formula  space group  system  method  remark  result
bilayer CoBi2O3Br2  -  -  ML-r²SCAN+rVV10  this method failed a lab check  work of separation 0.312 J/m2
LaGaTe3  C2/m  at 300 K  ML-r²SCAN+rVV10  -  phonon thermal conductivity of the isotopically pure crystal 1.44 W m-1 K-1
palladium selenate  C2/c, no. 15  carbon substitutional on oxygen (C_O)  ML-HSE06  further charges may be stable  transition level ε(0/+) measured from the VBM 0.70 eV
B2AsP  I-42d, no. 122  native arsenic interstitial (As_i)  ML-r²SCAN+rVV10 with HSE06 band edges  further charges may be stable  transition level ε(0/+) measured from the VBM 0.68 eV
Mg2InGa intermetallic  P4/mmm, no. 123  -  ML-r²SCAN  -  Drude plasma frequency 9.25 eV
Sr15CaPt7Au intermetallic  P-42m, no. 111  -  ML-r²SCAN  -  bulk modulus K 31.7 GPa
Ti3Pd13 intermetallic  Pna2_1, no. 33  -  ML-r²SCAN  -  Drude plasma frequency 2.86 eV
Ca2ScPt7Sn3  I-4m2  -  ML-r²SCAN  -  estimated bandgap 0.00 eV
Hf2ZrPt intermetallic  Cmcm, no. 63  -  ML-r²SCAN  -  estimated bandgap 0.00 eV
(0001)-oriented tungsten disulfide surface  P-3m1, no. 164  -  ML-r²SCAN+rVV10  -  vacuum work function 5.13 eV
platinum silicide (Pt3Si)  P6_322, no. 182  -  ML-r²SCAN  -  Drude plasma frequency 3.08 eV
Li2Sb3AsRh6  P-1, no. 2  -  ML-r²SCAN  -  Drude plasma frequency 3.13 eV
ZrAs2Te2  R-3m, no. 166  -  ML-r²SCAN+rVV10  -  shear elastic modulus 18.5 GPa
TaW2As  P4/nmm  -  ML-r²SCAN  -  formation energy per atom -0.15 eV/atom
Ag  P63/mmc  dilute Mn solute  ML-r²SCAN  -  E_sol relative to the pure solute element 0.23 eV
Al(111) on Bi2O3(010) (bismite structure)  -  -  ML-r²SCAN+rVV10  this method failed a lab check  work of separation 1.03 J/m2
cobalt gallium chromium oxide (CoGaCr2O6)  R3, no. 146  -  ML-r²SCAN+U  -  electron effective mass 3.3 mₑ
Nb2CS2/1L MoTe2  -  -  ML-r²SCAN+rVV10 with HSE06 band edges  this method failed a lab check  electron injection barrier 1.39 eV
Pca21 ZrO2(100) on P-4m2 Ga2AsP(100) [zincblende (110)]  -  -  ML-r²SCAN+rVV10  this method failed a lab check  work of separation 0.97 J/m2
Ir2Pd  Immm  (103) surface  ML-RPBE  -  E_ads of CO (RPBE) -1.80 eV
FeHgSn2 intermetallic  Aea2, no. 41  -  ML-r²SCAN  -  bulk modulus K 61 GPa
crystalline Mo3Mg/Al2O3  -  -  ML-r²SCAN  a learned potential made the glass  unrelaxed work of separation 2.35 J/m2
CuPd(110) coating on α-cristobalite-type SiO2(101)  -  -  ML-r²SCAN+rVV10 with HSE06 band edges  -  electron injection barrier 4.00 eV
RbKZrO3  C2/c  O migration by the vacancy mechanism, charge: -2, path: the easiest  ML-HSE06 on a learned potential's paths  -  migration energy ΔEm 0.58 eV
calcium selenate  Cmce, no. 64  -  ML-HSE06  -  estimated bandgap 5.85 eV
Ru2Co2ZnIrGa2  P-4m2, no. 115  -  ML-r²SCAN  -  shear elastic modulus 89 GPa
TaNbNi8H4Au4  I4/m, no. 87  -  ML-r²SCAN  -  electrical resistivity at 300 K 25.5 μΩ·cm
Rh(111) coating on corundum-type Al2O3(0001)  -  -  ML-r²SCAN+rVV10 with HSE06 band edges  -  electron injection barrier 5.66 eV
F-43m ScPtSb(100) on Fm-3m Ba2MgWO6(100)  -  -  ML-r²SCAN+rVV10 with HSE06 band edges  -  valence band step from Ba2MgWO6 to ScPtSb 4.12 eV
Ga2Ge7  Cmc21  -  ML-r²SCAN  -  estimated bandgap 0.08 eV
β-In0.5Al1.5O3–β-Ga1.75In0.25O3 heterointerface on β-AlIn0.25Ga0.75O3(001)  -  -  an ML model of a dielectric-dependent hybrid with spin–orbit coupling  this method failed a lab check  valence band step from β-In0.25Ga1.75O3 to β-Al1.5In0.5O3 -0.27 eV
InAs/InAs0.4375P0.5625 on GaSb(001)  -  -  ML-HSE06 with spin–orbit coupling  this method failed a lab check  valence band step from InAs0.4375P0.5625 to InAs 0.12 eV